Values estimated by a neural network for real and hypothetical materials:

[ML-r²SCAN] Ta3Zn6Cu3Ag2Pd3Rh3 (space group I4mm): predicted bandgap = 0.00 eV
[ML-r²SCAN] LiPtZn3 (space group P213), (110)-oriented surface: work function φ = 3.74 eV
[ML-r²SCAN with HSE06 band edges] Ca3BeON2 (space group P4/mmm), V_O center (remark: further charges may be stable): charge-state transition level (+1/0) referenced to the VBM = 1.54 eV
[ML-r²SCAN] BaSrGeO4 (space group Pnma): static εr = 12.6
[ML-r²SCAN] Ti4Si3Sn9Ge12Te4 (space group I-4m2): ΔEf = -0.16 eV per atom
[ML-r²SCAN+rVV10] cubic VRh3(110)/monoclinic ZrTe3(001) interface (remark: this method failed a lab check): W_sep = 2.38 J/m²
[ML-r²SCAN with hybrid band edges] amorphous Sn0.6Al0.4O1.8/InGaAs2 (remark: a learned potential made the glass; this method failed a lab check): conduction band discontinuity (insulator relative to the semiconductor) = 0.34 eV
[ML-r²SCAN] Sr2Sn5N8 (space group Cc): ε_inf = 6.10